Properties predicted by machine learning for materials that may not exist (not calculations).

We ran ML-r2SCAN on Ba5 P4 Te1 (Immm, No. 71) and found that its elastic modulus c33 is 64 GPa. We ran ML-r2SCAN+rVV10 on Br2 La2 Te1 (C2, No. 5) and found that its elastic modulus c44 is 15.9 GPa.